ML estimates for possibly hypothetical materials (not simulated directly)

We ran ML-r2SCAN meta-GGA on CaPb3 on Si(001), with segregated Ca and found that its interfacial energy is 0.37 J m-2.
We ran ML-r2SCAN+rVV10 on Mg₂LiKN₂ (P3̄m1, #164) and found that its K_0 is 69 GPa.
When Rh on La's site in LaOF (P4/nmm) (in the growth that favours it most) is calculated with ML-r2SCAN with HSE06 band edges (remark: further charges may be stable), the defect formation energy with E_F halfway between the VBM and CBM is 1.86 eV.
When Al₃ScN₄ (Cm, #8) is calculated with ML-r2SCAN meta-GGA, the electronic part of the relative permittivity at the r²SCAN level is 4.78.
We ran ML-r2SCAN+rVV10 on Bi2Sn2O5 (R-3m) and found that its K_0 is 42.0 GPa.
We ran ML-r2SCAN meta-GGA on MgBaO₂ (Cmcm, #63) and found that its shear modulus μ is 45.5 GPa.
We ran ML-r2SCAN+rVV10 on amorphous Si74B21P5 oxide (remark: a learned potential made the glass) and found that its Young's modulus of elasticity is 52.8 GPa.
We ran ML-r2SCAN+rVV10 with HSE06 band edges on Pa3̄ CuS₂(100)/P4mm BaTiO₃(100) (remark: this method failed a lab check) and found that its electron barrier height is 1.85 eV.
When Hf and Cu on each other's sites in Cu6HfO8 (Fm-3m) (charge: 0) is calculated with ML-r2SCAN+U, the defect formation energy E_form of a closely spaced antisite pair is 1.72 eV.
When Fe at the Mg position (Fe(Mg)) in ZnCd₂MgS₄ (Pc, #7) is calculated with ML-r2SCAN with HSE06 band edges (remark: further charges may be stable), the ε(0/1+) − E_v is 1.29 eV.
When Tl2MgF4 (Pbam) is calculated with ML-r2SCAN+rVV10, the average LTC at 300 K excluding isotope scattering, from r2SCAN Boltzmann transport calculations is 0.99 W/m-K.
We ran ML-DFT (PBEsol) on the Hf₈CO₃ (001) surface (C2/m, #12) and found that its E_surf is 1.81 J m-2.
When crystalline Ti3HfC4 on amorphous HfSiO4 is calculated with ML-r2SCAN meta-GGA (remark: a learned potential made the glass; this method failed a lab check), the effective metal work function is 4.95 eV.
We ran ML-r2SCAN meta-GGA on a-Si₀.₄₁B₀.₂₄C₀.₂₂H₀.₁₃ (2.463 g/cc) (remark: a learned potential made the glass) and found that its static k value is 15.7.
We ran ML-r2SCAN meta-GGA on ZnPdRuSc (I4mm, #107) and found that its K_0 is 153 GPa.
We ran ML-r2SCAN+U on Fe₂₂Co₂O₃₃ (P1, #1) and found that its effective mass of holes is 8.7 mₑ.
We ran ML-HSE06 with spin–orbit coupling on an In₀.₃₁₂₅Al₀.₆₈₇₅As₀.₁₈₇₅P₀.₈₁₂₅/InₓAl₁₋ₓAs (x = 0.75) heterostructure, pseudomorphic on GaAs(001) (remark: this method failed a lab check) and found that its valence band offset of In₀.₃₁₂₅Al₀.₆₈₇₅As₀.₁₈₇₅P₀.₈₁₂₅ with respect to In₀.₇₅Al₀.₂₅As is -0.82 eV.
We ran ML-r2SCAN meta-GGA on AgPd₁₂Cr₃ (P4/mmm, #123) and found that its estimated energy gap is 0.00 eV.
When Im3̄m Nb(110) with an I4/mmm In(110) overlayer is calculated with ML-r2SCAN+rVV10 (remark: this method failed a lab check), the work of separation per unit area is 2.64 J m-2.
When Fe at the Sc position (Fe(Sc)) in AlScTeO₆ (P3̄1c, #163) is calculated with ML-r2SCAN with HSE06 band edges (remark: further charges may be stable), the ε(1−/0) − E_v is 3.51 eV.
We ran ML-r2SCAN with HSE06's shift on a-HfO₂-SiO₂-ZrO₂-Ta₂O₅ (15.6 mol% SiO₂, 13.5 mol% ZrO₂ and 4.2 mol% Ta₂O₅, balance HfO₂) (remark: a learned potential made the glass; this method failed a lab check) and found that its estimated Tauc gap is 5.22 eV.
When the Pt₉La₃Ba₂P₇ (112) surface (P4/mmm, #123) is calculated with ML-r2SCAN+rVV10, the E_surf is 1.05 J m-2.
We ran ML-r2SCAN with HSE06 band edges on RhTe on a Si(100) substrate (remark: this method failed a lab check) and found that its electron barrier height is 0.57 eV.
We ran ML-r2SCAN with HSE06's shift on a-In₀.₈Nb₀.₁₁Ge₀.₀₉O₁.₆₅₅ (remark: a learned potential made the glass; this method failed a lab check) and found that its estimated Tauc gap is 2.75 eV.
We ran ML-r2SCAN+rVV10, averaged at 300 K on Zn₂Gd₂O₅ (R3̄m, #166) and found that its average effective mass of holes is 1.70 mₑ.
We ran ML-r2SCAN+rVV10 on HfNa₂K₂Te₄ (R3, #146) and found that its effective mass of electrons is 1.79 mₑ.
When the C₈H₂₀N₁₀Ni (010) surface (P2₁/c, #14) (from the bulk band edges) is calculated with ML-r2SCAN meta-GGA, the ionization potential (IP) is 4.70 eV.
When RuGeP₃O₁₁ (P4̄2₁m, #113) is calculated with ML-r2SCAN and HSE06, the high-frequency dielectric constant is 2.91.
When Sr vacancy migration in Zn₃Sr₂O₅ (Cmmm, #65) (ion charge: 2, path: the easiest) is calculated with ML-r2SCAN on a learned potential's paths, the activation barrier for hopping is 1.94 eV.
When a dilute Al dopant in calcium (P6/mmm, #191) is calculated with ML-r2SCAN meta-GGA, the E_sol relative to the pure solute element is -0.20 eV.
We ran ML-r2SCAN meta-GGA on TaNi₂ on a Si(110) substrate and found that its interfacial energy is 0.04 J m-2.
When Tm₀.₉Ga₀.₁O₁.₅ on 4H-SiC is calculated with ML-r2SCAN with hybrid band edges (remark: a learned potential made the glass; this method failed a lab check; 4f levels left out), the conduction band offset (CBO, Tm₀.₉Ga₀.₁O₁.₅ minus 4H-SiC) is -0.05 eV.